Estimates for ideal, clean interfaces

an AgMg (110) coating on rutile-structured TiO2 (110) was studied in surrogate r²SCAN+rVV10 (remark: this method failed a lab check: a work of adhesion's change between two substrates), where its interfacial work of separation equals 1.62 J/m2.

Within surrogate r²SCAN+rVV10, the HfN (100)/Ir (110) interface is found to have an interfacial work of separation of 3.95 J/m2.

the Hf5Ge3 (10-10)/K2SnCl6 (110) interface was studied in surrogate r²SCAN+rVV10 (remark: this method failed a lab check: work of separation), where its interfacial work of separation equals 2.02 J/m2.

AgMg(110) on TiN(001) (rock salt structure) was studied in surrogate r²SCAN+rVV10 (remark: this method has passed no lab check, and failed one on pairs that react), where its interfacial work of separation equals 1.17 J/m2.